Estimates for ideal, clean interfaces

| Formula | Method | Remark | Work of separation (WoS) [J/m²] |
|---|---|---|---|
| Pm-3m Ti3AlN(100) on Fm-3m K2Te(111) | ML-estimated r²SCAN+rVV10 | this method failed a lab check: work of separation | 0.5 |